Estimated by a model fitted to DFT

monoclinic ZrO2 in P21/c, Mg on Zr's site next to Sn on Zr's site | ML-predicted HSE06 hybrid DFT | pair binding energy for (Mg<sub>Zr</sub>–Sn<sub>Zr</sub>)′′′′ formed from Mg<sub>Zr</sub>′′ + Sn<sub>Zr</sub>′′ (positive means attraction): -0.41 eV
4H-SiC in P63mc, Cu on C's site next to F on C's site | ML-HSE06 hybrid DFT | pair binding energy for (Cu<sub>C</sub>–F<sub>C</sub>)<sup>×</sup> formed from Cu<sub>C</sub>′ + F<sub>C</sub><sup>•</sup> (positive means attraction): 2.67 eV
monoclinic gallia, pair made of Na in an interstitial position and a Br-for-O substitution | surrogate HSE06 hybrid DFT | pair binding energy for (Br<sub>O</sub>–Na<sub>i</sub>)<sup>••</sup> formed from Br<sub>O</sub><sup>•</sup> + Na<sub>i</sub><sup>•</sup> (positive means attraction): -0.3 eV
zinc-blende GaAs in F-43m, Zn on Ga's site next to interstitial Fe | ML-estimated HSE06 hybrid DFT | pair binding energy for Fermi energy at mid-gap (positive means attraction): 0.49 eV
2H-aluminum nitride, pair made of an O-for-N substitution and an In-for-Al substitution | estimated HSE06 hybrid DFT | pair binding energy for Fermi energy at the valence band edge (positive means attraction): 0.15 eV
h-BN in P63/mmc, Cl on N's site next to a vacancy of B | ML-HSE06 hybrid DFT | pair binding energy for neutral defects (positive means attraction): 8.95 eV
theta-Al2O3 in C2/m, La on Al's site next to La on Al's site | estimated HSE06 hybrid DFT | pair binding energy for neutral defects (positive means attraction): 0.12 eV
hafnium dioxide (HfO<sub>2</sub>) in Pca2<sub>1</sub>, pair made of a Mo-for-Hf substitution and a F-for-O substitution | ML-predicted HSE06 hybrid DFT | pair binding energy for (F<sub>O</sub>–Mo<sub>Hf</sub>)′′′′ formed from F<sub>O</sub>′ + Mo<sub>Hf</sub>′′′ (positive means attraction): 1.03 eV
IGZO (InGaZnO<sub>4</sub>) in P2/m, pair made of an Y-for-In substitution and a Mg-for-Zn substitution, long-range-ordered alloy | ML-HSE06 hybrid DFT | pair binding energy for (Mg<sub>Zn</sub>–Y<sub>In</sub>)<sup>•</sup> formed from Mg<sub>Zn</sub><sup>×</sup> + Y<sub>In</sub><sup>•</sup> (positive means attraction): 0.01 eV
C in Fd-3m, Si on C's site next to interstitial Mn | estimated HSE06 hybrid DFT | pair binding energy for (Si<sub>C</sub>–Mn<sub>i</sub>)<sup>•</sup> formed from Si<sub>C</sub><sup>×</sup> + Mn<sub>i</sub><sup>•</sup> (positive means attraction): 0.47 eV
α-calcium fluoride, pair made of the F self-interstitial and a Cu-for-Ca substitution | ML-estimated HSE06 hybrid DFT | pair binding energy for Fermi energy at the conduction band edge (positive means attraction): -0.67 eV
2H-tungsten diselenide in P6<sub>3</sub>/mmc, pair made of a La-for-W substitution and an As-for-W substitution | ML-predicted HSE06 hybrid DFT | pair binding energy for (As<sub>W</sub>–La<sub>W</sub>)<sup>×</sup> formed from As<sub>W</sub><sup>×</sup> + La<sub>W</sub><sup>×</sup> (positive means attraction): 0.89 eV
wurtzite GaN in P63mc, Be on Ga's site next to Nb on Ga's site | ML-predicted HSE06 hybrid DFT | pair binding energy for Fermi energy at the valence band edge (positive means attraction): 0.71 eV
cubic Y2O3 in Ia-3, I on O's site next to Sn on Y's site | ML-predicted HSE06 hybrid DFT | pair binding energy for neutral defects (positive means attraction): 2.7 eV
wurtzite zinc(II) oxide in P6<sub>3</sub>mc, pair made of Ni in an interstitial position and a F-for-O substitution | ML-estimated HSE06 hybrid DFT | pair binding energy for (F<sub>O</sub>–Ni<sub>i</sub>)<sup>••</sup> formed from F<sub>O</sub><sup>•</sup> + Ni<sub>i</sub><sup>•</sup> (positive means attraction): -0.58 eV